Surrogate-model predictions

surrogate r2SCAN+rVV10 run on monoclinic lanthanum tantalate (100)/cubic copper(I) bromide (110) finished: work of interfacial separation = 0.6 J m⁻²
surrogate r2SCAN+rVV10 run on NaCl-type erbium arsenide (100)/hexagonal PtSn(10-11) finished: work of interfacial separation = 1.8 J m⁻²
surrogate r2SCAN+rVV10 run on aluminium diboride-type yttrium diboride (10−11)/osmium(0001) interface (remark: this method has passed no lab check, and failed one on pairs that react) finished: work of separation (WoS) = 4.1 J m⁻²
surrogate r2SCAN+rVV10 run on hexagonal Pt2B(10-10)/rhombohedral cesium germanium iodide (11-20) (remark: this method failed a lab check: work of separation) finished: work of interfacial separation = 0.5 J m⁻²
surrogate r2SCAN+rVV10 run on cubic niobium carbide (100)/orthorhombic zinc monoantimonide (010) (remark: this method failed a lab check: work of separation) finished: work of interfacial separation = 1 J m⁻²